Learned estimates of DFT results for materials that may not exist

We ran ML-r2SCAN, quasi-harmonic to first order on Y5Ru2O12 [No. 12] and found that its mean linear thermal expansion coefficient at 300 K from r2SCAN is 6.4 ppm/°C.
When LuSi2GeAsO10 [No. 2] is calculated with ML-r2SCAN, quasi-harmonic to first order, the mean linear thermal expansion coefficient at 300 K from r2SCAN is 3.8 ppm/°C.
We ran ML-r²SCAN on LaPt2O4 [No. 88] and found that its mean linear CTE at 300 K is 6.6 ppm/°C.
When PdO2 [No. 29] is calculated with ML-r²SCAN, the mean linear CTE at 300 K is 5.6 ppm/°C.
When SmMg2BeGa [No. 166] is calculated with ML-r2SCAN, quasi-harmonic to first order, the mean linear thermal expansion coefficient at 300 K from r2SCAN is 15.1 ppm/°C.
We ran ML-r2SCAN+rVV10, quasi-harmonic to first order on AgAlSeS [P-43m] and found that its mean linear thermal expansion coefficient at 300 K from r2SCAN is 5.1 ppm/°C.
We ran ML-r2SCAN+rVV10, quasi-harmonic to first order on Ba15Te9As2P6 [No. 193] and found that its mean linear thermal expansion coefficient at 300 K from r2SCAN is 14.7 ppm/°C.
We ran ML-r²SCAN on Ba2NaCa6Si4N11 [No. 15] and found that its mean linear CTE at 300 K is 10.3 ppm/°C.
We ran ML-r²SCAN on Re2SbO6 [No. 15] and found that its mean linear CTE at 300 K is 4.8 ppm/°C.
When Sr3LaFe4P12 [No. 8] is calculated with ML-r²SCAN, the mean linear CTE at 300 K is 10.3 ppm/°C.
When RaCuNbS4 [I-4] is calculated with ML-r2SCAN, quasi-harmonic to first order, the mean linear thermal expansion coefficient at 300 K from r2SCAN is 15.4 ppm/°C.
When Fe2Ge3 [I4/mmm] is calculated with ML-r2SCAN, quasi-harmonic to first order, the mean linear thermal expansion coefficient at 300 K from r2SCAN is 13.4 ppm/°C.